Estimates from a network trained on simulations for known or invented materials:

[ML-r2SCAN] tetragonal ThCo4Ge6 in #121: interband ε2 at 1.25 eV = 13
[ML-r2SCAN+rVV10] orthorhombic La2NiIrGe2 in #72: interband ε2 at 1.25 eV = 22
[ML-r2SCAN+rVV10] LaSc2As3 in Immm: interband ε2 at 1.25 eV = 12
[ML-r2SCAN] MgHf2Pd9 in I4/mmm: interband ε2 at 1.25 eV = 12
[ML-r2SCAN] orthorhombic Sn7GeSb8Se14S2 in #51: interband ε2 at 1.25 eV = 24
[ML-r2SCAN] orthorhombic Ti2Ta4Ge5 in #72: interband ε2 at 1.25 eV = 28
[ML-r2SCAN] tetragonal SrMg2Cu12Hg in #121: interband ε2 at 1.25 eV = 25
[ML-r2SCAN] orthorhombic Al6Ga2Co5Ir7 in #62: interband ε2 at 1.25 eV = 26
[ML-r2SCAN] Nb4IrI in Cmmm: interband ε2 at 1.25 eV = 32
[ML-r2SCAN] tetragonal Ca2PrMg3 in #123: interband ε2 at 1.25 eV = 17
[ML-r2SCAN] tetragonal Ca4HfIr5 in #123: interband ε2 at 1.25 eV = 19
[ML-r2SCAN] cubic Ti3Ga2Ru in #213: interband ε2 at 1.25 eV = 35
[ML-r2SCAN] tetragonal Ba2Mg3In5 in #115: interband ε2 at 1.25 eV = 23
[ML-r2SCAN] tetragonal LaY7Al8Ga7SiAu16 in #129: interband ε2 at 1.25 eV = 25
[ML-r2SCAN] orthorhombic Ca3Rh4Pd4 in #71: interband ε2 at 1.25 eV = 35
[ML-r2SCAN] tetragonal La2Ni4InP3 in #115: interband ε2 at 1.25 eV = 16
[ML-r2SCAN] tetragonal Mg5AuGa2 in #140: interband ε2 at 1.25 eV = 47
[ML-r2SCAN] tetragonal VRhPtZn in #99: interband ε2 at 1.25 eV = 44
[ML-r2SCAN] monoclinic Ba2C2At in #15: interband ε2 at 1.25 eV = 3.7
[ML-r2SCAN] cubic TiTaZnCo in #216: interband ε2 at 1.25 eV = 32
[ML-r2SCAN] tetragonal ZrTiPd4 in #123: interband ε2 at 1.25 eV = 15
[ML-r2SCAN] orthorhombic Fe3Cu3Ge2 in #47: interband ε2 at 1.25 eV = 33
[ML-r2SCAN] rhombohedral LaSAl4Ge2 in #166: interband ε2 at 1.25 eV = 11
[ML-r2SCAN] monoclinic CaZr3Sc3Ga4Pt8 in #11: interband ε2 at 1.25 eV = 22